Surrogate-model predictions

CsCl-type YbIn (111) covered by orthorhombic PdGe (101) by ML-r²SCAN+rVV10 → ideal work of separation (W_sep) 2.31 J m⁻²
IrSi (011) with an AgMg (110) overlayer by ML-r²SCAN+rVV10 (remark: this method has passed no lab check, and failed one on pairs that react) → separation work 2.49 J m⁻²